# Output of a DFT surrogate for known or invented materials (not first-principles results)

[ML-r2SCAN+rVV10 with HSE06 band edges] Fm-3m MgO(100) on P-43m Cu3VSe4(100): VBM of MgO relative to Cu3VSe4 = -1.5 eV
[ML-r2SCAN+rVV10] amorphous In8S92 (remark: a learned potential made the glass): material density = 2.4 g/cm^3
[ML-r2SCAN+U] CuGaO6Sr2 (I4/m, tetragonal): formation energy per atom = -2.0 eV atom⁻¹
[ML-hybrid DFT (HSE06)] Ba3Al4O9 (P-1): electronic contribution to the dielectric constant = 2.8
[ML-r2SCAN+U] Cu2O8P2Sr (P-1, triclinic) (remark: without LO-TO splitting): highest-frequency Γ mode without LO–TO splitting = 1137 cm-1
[ML-r2SCAN and r2SCAN+rVV10] BaCsPS4 (Pnma, orthorhombic): electronic contribution to the dielectric constant = 4.0
[ML-r2SCAN with HSE06's shift] amorphous Al0.81B0.19O1.5 (remark: a learned potential made the glass; this method failed a lab check): predicted Tauc bandgap Eg = 5.9 eV
[ML-r2SCAN+rVV10] amorphous Ge39Se10Te51 (remark: a learned potential made the glass): tensile modulus = 24 GPa
[ML-DFT (r2SCAN)] Ru5TaY4 (105) (P4/mmm, tetragonal): E_vac − EF = 3.8 eV
[ML-DFT (r2SCAN)] hexagonal pentavanadium trisilicide, neutral Vac_V defect, V-rich limit: E_f = 2.3 eV
[an ML model of the study of adsorption in HSE06 (starting from r2SCAN's structures)] Pd3Th (10-10) (P63/mmc, hexagonal): HSE06-calculated oxygen adsorption energy ΔE_O = -0.7 eV
[ML-r2SCAN+rVV10] amorphous Ge8In6Se62Te24 (remark: a learned potential made the glass): material density = 4.9 g/cm^3
[ML-DFT (r2SCAN)] GaTiZr2 (100) (P4/mmm, tetragonal): E_vac − EF = 3.6 eV
[ML-DFT (r2SCAN)] Be5Co4Cu9Ni3W15 (P4/m): shear modulus = 114 GPa
[ML-r2SCAN+U] manganese diselenide (MnSe2) (I4/m, tetragonal), (310)-oriented surface: specific surface energy = 0.3 J/m²
[ML-DFT (r2SCAN)] Mg2W3 (P21/m, monoclinic): formation energy per atom = 0.1 eV atom⁻¹
[ML-r2SCAN+rVV10] AgIn2PTe2 (I-4m2): isotopically pure average lattice thermal conductivity at room temperature (r2SCAN, BTE) = 1.8 W m⁻¹ K⁻¹
[ML-DFT (r2SCAN)] Ge6LuN11Sc2 (P4bm, tetragonal): shear modulus = 79 GPa
[ML-DD-RSH-CAM] Ra2V2O7 (P-1), V on Ra's site (remark: further charges may be stable): charge-state transition level (+/0) referenced to the VBM = 4.0 eV
[ML-r2SCAN+U, with HSE06's ε∞] AsInO6W (P42nm, tetragonal): total (electronic + ionic) dielectric constant = 30
[ML-DFT (r2SCAN)] HoHf9Ga9CuIr7 (Imma): formation energy per atom = -0.8 eV atom⁻¹
[ML-hybrid DFT (HSE06)] amorphous La0.41Te0.33Y0.26O1.665 (remark: a learned potential made the glass): predicted electronic band gap taking tail states into account = 4.1 eV
[ML-PBEsol + SOC] Fe4Hf2Ir3Ta (P4/mmm, tetragonal): room-temperature resistivity = 33 μΩ·cm
[ML-r2SCAN+rVV10] amorphous Ge0.48Bi0.31Ba0.21O1.635 (remark: a learned potential made the glass): material density = 5.9 g/cm^3